Surrogate-model predictions

formula, functional, remark, work of separation [J/m²]
TmMg(110) deposited on hexagonal MoS2(0001), ML-r²SCAN+rVV10, this method failed a lab check: work of separation, 1.58
ScS(100) deposited on Cu6Sn5(001), ML-r²SCAN+rVV10, -, 1.11
TaNi3(010) deposited on GaS(0001), ML-r²SCAN+rVV10, this method failed a lab check: work of separation, 1.67
Ag(110) deposited on HfB2(11-20), ML-r²SCAN+rVV10, -, 2.45
hexagonal C(0001) deposited on Te(10-10), ML-r²SCAN+rVV10, this method failed a lab check: work of separation, 0.24
Sm(0001) deposited on Ni3Si(111), ML-r²SCAN+rVV10, -, 3.38
PdCoO2(0001) deposited on Bi2O2S(110), ML-r²SCAN+rVV10, this method failed a lab check: work of separation, 2.21
interface between Pd(001) and TaSi2(0001), ML-r²SCAN+rVV10, "this method has passed no lab check, and failed one on pairs that react", 4.62
YRh2(100) deposited on Nb3Si(100), ML-r²SCAN+rVV10, -, 4.01
Ag(111) deposited on NdHg(111), ML-r²SCAN+rVV10, -, 1.76
P63/mmc Hf(10-11) on P4/mmm CoPt(001), ML-r²SCAN+rVV10, -, 5.25
IrO2(100) deposited on Cu2HgSiTe4(001), ML-r²SCAN+rVV10, this method failed a lab check: work of separation, 1.39
K2O(110) deposited on TaRuSb(110), ML-r²SCAN+rVV10, -, 2.47
P63/mmc Ti(10-11) on Ama2 Sr2SnS4(100), ML-r²SCAN+rVV10, this method failed a lab check: work of separation, 2.3
interface between Ce(001) and BaWO4(101), ML-r²SCAN+rVV10, this method failed a lab check: a work of adhesion's change between two substrates, 0.81
Zr3AlN(001) deposited on Ba2MgWO6(100), ML-r²SCAN+rVV10, this method failed a lab check: work of separation, 2.6
Pt2Ge(10-10) deposited on HoS(100), ML-r²SCAN+rVV10, -, 2.15
Sn(100) on Ti2N(110) (anti-rutile structure), ML-r²SCAN+rVV10, "this method has passed no lab check, and failed one on pairs that react", 2.7
ErMg(111) deposited on TmTl(110), ML-r²SCAN+rVV10, -, 2.07
InBi(001) deposited on ZrTe3(001), ML-r²SCAN+rVV10, -, 0.32
P6/mmm NbAu2(10-11) on P6222 NbSi2(10-10), ML-r²SCAN+rVV10, -, 3.19
Bi2Se3(0001) deposited on t-ZrO2(100), ML-r²SCAN+rVV10, -, 0.48
NbIr(100) deposited on Sr3BiN(110), ML-r²SCAN+rVV10, this method failed a lab check: work of separation, 1.8
MnPt(110) deposited on Co2B(110), ML-r²SCAN+rVV10, -, 3.86
Pd3Sn(110) deposited on Pr(0001), ML-r²SCAN+rVV10, -, 3.36
PtSn2(111) deposited on hexagonal BN(0001), ML-r²SCAN+rVV10, this method failed a lab check: work of separation, 0.28
Fm-3m Co2MnAl(111) on Pm-3m CoAl(110), ML-r²SCAN+rVV10, -, 4.23
PdHg(110) deposited on MgTa2O6(101), ML-r²SCAN+rVV10, this method failed a lab check: work of separation, 0.58
P21/c Co2Al9(001) on Pa-3 RuTe2(100), ML-r²SCAN+rVV10, this method failed a lab check: work of separation, 1.94
NbB(111) deposited on Li(110), ML-r²SCAN+rVV10, -, 2.17
interface between Cr(110) and LaB6(111), ML-r²SCAN+rVV10, "this method has passed no lab check, and failed one on pairs that react", 3.12
Cmcm InBr(110) on R-3c PrAlO3(11-20), ML-r²SCAN+rVV10, -, 0.64